Machine-learning estimates, not calculations

## polar orthorhombic HfO2, complex of a Cd_Hf substitution and a Mn atom occupying a Hf site
surrogate HSE06 results
binding energy (positive if they attract) (Fermi level at the conduction band's bottom): -0.74 eV

## 4H-SiC, Cl on C's site next to Ti on Si's site
surrogate HSE06 results
complex binding energy for total charge -1: 1.51 eV